Values estimated by a neural network for known or invented materials (not first-principles results)

An O self-interstitial in X1-neodymium oxyorthosilicate was studied in ML-r²SCAN with HSE06 band edges (remark: further charges may be stable; 4f levels left out), where its (0/−1) level relative to the valence band maximum equals 2.6 eV.